Surrogate-model predictions

With estimated HSE06, we obtain for As_Hf–Al_Hf in monoclinic HfO2 [P21/c, No. 14] a binding energy (positive if they attract) (Al_Hf(-1) + As_Hf(-1) → Al_Hf–As_Hf(-2)) of 0.11 eV. Calculations on Sn_Ga–Hf_Ga in GaN with ML-predicted HSE06 yield a binding energy (positive if they attract) (Hf_Ga(+1) + Sn_Ga(+1) → Hf_Ga–Sn_Ga(+2)) of -0.45 eV.